Surrogate-model predictions

estimated HSE06 gives a complex of one F atom in an interstitial position and Sc on the Si sublattice at nearest-neighbour separation in alpha-quartz SiO2 [P3221] a binding energy for Sc_Si(0) + F_i(0) → Sc_Si–F_i(0) of 1.67 eV.

estimated HSE06 predicts that interstitial H beside a Ca atom occupying a Zr site in Hf0.5Zr0.5O2 in hafnia's polar orthorhombic form, with Hf and Zr in alternate (001) planes has a binding energy of the complex formed via Ca_Zr(-2) + H_i(-1) → Ca_Zr–H_i(-3) of 0.15 eV.

ML-HSE06 predicts that Na on Hf's site next to S on O's site in monoclinic HfO2 [P21/c] has a binding energy with pair and constituents neutral of 4.44 eV.

ML-HSE06 gives a single As atom replacing Si next to substitutional Pt on the Si site in 4H-SiC (remark: shallow levels aren't counted) a charge transition level (-1/-2) below the conduction band minimum of 0.36 eV.

ML-predicted HSE06 predicts that the 1NN complex of interstitial Cr with As occupying one Ge site in Ge-I has a defect-pair binding energy for As_Ge(+1) + Cr_i(0) → As_Ge–Cr_i(+1) of 0.24 eV.

estimated HSE06 predicts that manganese migration by the interstitial mechanism in Al2O3 [R-3c] (corundum, charge 0) has an energy barrier for diffusion (excluding formation) of 2.36 eV.

surrogate HSE06 predicts that substitutional Mo on the Ga site and one Mo atom in place of a host Ga atom on neighbouring sites in beta-Ga2O3 [C2/m] has a reaction energy gain for Mo_Ga(+1) + Mo_Ga(+2) → Mo_Ga–Mo_Ga(+3) of -0.65 eV.

ML-predicted HSE06 predicts that beryllium at a silicon site next to iron on the silicon site in HfSiO4 [I41/amd] has a binding energy of the -4 complex of -1.25 eV.

ML-estimated HSE06 predicts that a nearest-neighbor pair of interstitial Be and a Na atom occupying a Ge site in alpha-quartz GeO2 [P3121] has a fixed-charge binding energy for Na_Ge(-1) + Be_i(+2) → Na_Ge–Be_i(+1) of 3.06 eV.

ML-HSE06 gives one Li atom in an interstitial position as a nearest neighbour of Hf on the Sc sublattice in bixbyite Sc2O3 a complex binding energy for total charge -1 of 0.45 eV.

ML-estimated HSE06 predicts that substitutional Nb on the Ga sublattice paired with an extra, interstitial Be atom in wurtzite GaN has an equilibrium binding energy at the conduction band's bottom of 0.81 eV.

ML-predicted r2SCAN predicts that Br atom at an interstitial site in charge state +1 in zinc-blende ZnSe has a hopping barrier for long-range diffusion of 0.76 eV.

ML-HSE06 predicts that one P atom in place of a host Ge atom directly beside one B atom in place of a host Ge atom in SiGe, ordered as zinc blende (the real alloy is random) has a binding energy (positive if they attract) (B_Ge(-1) + P_Ge(+1) → B_Ge–P_Ge(0)) of 0.2 eV.

estimated r2SCAN gives the 0 state of interstitially diffusing C in bixbyite In2O3 a rate-limiting migration barrier of 1.97 eV.

estimated HSE06 gives Cr migration by the interstitial mechanism in Si [Fd-3m] (diamond-cubic, charge +1) a diffusion barrier of 0.74 eV.

surrogate HSE06 predicts that the O_C-Sb_C complex in diamond has a neutral binding energy of 5.8 eV.

ML-estimated HSE06 predicts that the Ga_As-Mo_Ga complex in cubic GaAs has a binding energy in the neutral charge state of 1.87 eV.

surrogate r2SCAN predicts that Lu_N with a neighbouring V_N in TiN [Fm-3m] (rock-salt) has a migration energy of 3.8 eV.

ML-estimated HSE06 gives the C_i-N_i pair in wurtzite AlN a E_B (neutral) of 2.58 eV.

ML-HSE06 gives the 1NN complex of Si occupying one Zr site with In on the Zr sublattice in monoclinic ZrO2 a pair binding energy at total charge -2 of 0.12 eV.

ML-predicted r2SCAN predicts that Re_Mg with a neighbouring V_Mg with charge -2 in rock-salt MgO has a migration barrier of 2.73 eV.

surrogate HSE06 predicts that N on O's site next to Si on Be's site in bromellite (BeO) has an equilibrium binding energy at mid-gap of 2.86 eV.

ML-HSE06 predicts that the Fe_Si-Ti_Si complex in orthorhombic Si2N2O has a pair binding energy (Fe_Si(-1) + Ti_Si(-1) → Fe_Si–Ti_Si(-2)) of 0.08 eV.

ML-estimated HSE06 gives Ca in place of one B atom next to Mg in place of one B atom in bulk hexagonal BN (remark: shallow levels aren't counted) a -1/-2 transition level relative to the CBM (downward) of 1.9 eV.

ML-HSE06 gives the first-neighbour pair formed by interstitial Cl and the Ge_Ca substitutional defect in CaF2 [Fm-3m] a binding energy (positive if they attract) (Ge_Ca(-2) + Cl_i(-1) → Ge_Ca–Cl_i(-3)) of -0.05 eV.

ML-predicted r2SCAN predicts that vacancy-assisted Na on In sites (with V_In) carrying total charge -5 in InP (zinc-blende) has a migration barrier of 1.74 eV.

surrogate HSE06 hybrid DFT gives Zr on Cd's site next to interstitial vanadium (V, which isn't a vacancy) in zinc-blende CdTe [F-43m] a binding energy (positive if they attract) (Zr_Cd(+2) + vanadium_i(+1) → Zr_Cd–vanadium_i(+3)) of -0.4 eV.

estimated r2SCAN predicts that mobile interstitial O in TiSi2 [Fddd] (C54) has a migration barrier of 0.97 eV.

ML-predicted r2SCAN gives the Zr interstitial, q = +1 in WS2 (bulk 2H) a migration barrier of 1.77 eV.

estimated HSE06 predicts that Fe(i), q = +3 in rhombohedral LaAlO3 has a migration enthalpy of 2 eV.

surrogate HSE06 gives substitutional Ca on the Si sublattice paired with Sc in place of one Si atom in beta-Si3N4 [P63/m] a binding energy evaluated at mid-gap of -1.15 eV.

ML-predicted HSE06 gives a complex of niobium in place of one gallium atom and titanium on the indium site in In0.5Ga0.5As, with In and Ga in alternate (001) planes (the real alloy is mostly random) (remark: shallow levels aren't counted) a transition level above valence band (+3/+1) of 0.06 eV.